Crystal, Theory, Remark, Estimated gap without tail states [eV]
amorphous Sb30Se70, ML-r²SCAN+D3, a learned potential made the glass, 1.00